orthorhombic ordered In₀.₁₂₅Ga₀.₇₅Al₀.₁₂₅ (Amm2, no. 38) by ML-r²SCAN → plasma frequency ω_p 9.48 eV
monoclinic La₈VIrAu₂ (P2/m, no. 10) by ML-r²SCAN → plasma frequency ω_p 1.97 eV
monoclinic Zr₃Np₂C₂N₂ (C2/m, no. 12) by ML-r²SCAN → plasma frequency ω_p 2.07 eV
orthorhombic YPb₂Ge (Cmcm, no. 63) by ML-r²SCAN → plasma frequency ω_p 4.57 eV
trigonal Hf₂Ni₆Al (P3̄m1, no. 164) by ML-r²SCAN → plasma frequency ω_p 3.62 eV
tetragonal Co₂IrO₄ (P4̄m2, no. 115) by ML-r²SCAN+U → plasma frequency ω_p 1.71 eV
monoclinic MgZnAl (C2/m, no. 12) by ML-r²SCAN → plasma frequency ω_p 7.59 eV
monoclinic BiPtTiO₆ (P2₁/c, no. 14) by ML-r²SCAN → plasma frequency ω_p 1.38 eV
tetragonal Mo₃NbAl₁₂ (P4mm, no. 99) by ML-r²SCAN → plasma frequency ω_p 2.09 eV
TaCoRhAg (Pmmm) by ML-r²SCAN → plasma frequency ω_p 2.70 eV
Sc2WB6 (P63/mmc) by ML-r²SCAN → plasma frequency ω_p 3.15 eV
cubic MgHfCuRu (F4̄3m, no. 216) by ML-r²SCAN → plasma frequency ω_p 5.29 eV
orthorhombic Ho₃Zn₂Cu₂Sn₄ (Imma, no. 74) by ML-r²SCAN → plasma frequency ω_p 3.07 eV
trigonal IrGe₄ (P3₁21, no. 152) by ML-r²SCAN → plasma frequency ω_p 2.08 eV
monoclinic Sc₇Zn₂CuAs₃ (C2/m, no. 12) by ML-r²SCAN → plasma frequency ω_p 1.99 eV
rhombohedral HfTa₂Pd₉ (R3̄m, no. 166) by ML-r²SCAN → plasma frequency ω_p 3.08 eV